Estimates, from a fitted model

For each compound: ML-estimated energy of formation [eV/atom]; ML-estimated Debye temperature θ_D [K]
TcI4, -0.24, 113
FeSb, -0.08, 315
InCr2RbCs3Cl13, -1.81, 170
Ti3Cs2O7, -3.05, 350
Nb4.9Pd0.1Si3, -0.66, 493
Zr2Ni0.9Rh0.1, -0.40, 221
PRu3, -0.32, 336
Mn2PrO4, -2.69, 426
Li4BH7, -0.37, 631
Zr2Pr2SeO6, -3.56, 411
DyH3, -0.63, 428
Ba2OF2 [P4_2/nmc], -3.65, 259
Rh3Fe2LuO9, -1.73, 435
TaCl3O10, -0.53, 235
Hf6N5, -1.78, 437
RhAsS, -0.73, 430
Sc0.4Ti0.6Al3, -0.44, 628
MnS2O6, -1.63, 334
GeBr4O12, -0.21, 262
InH2ClO2, -1.40, 316
InSi3Br12Cl3, -1.05, 125
Sr5Pb4 [Pnma], -0.60, 157